Within ML-r2SCAN, Na5UO5 (space group C2/m) is found to have a clamped-ion permittivity ε∞ computed with the r2SCAN functional of 3.22.